Approximate values from a learned model for known or invented materials.

## HfN on β-Ga2O3(001)
ML-r²SCAN with HSE06 band edges results
remark: this method failed a lab check
n-type Schottky barrier: -0.13 eV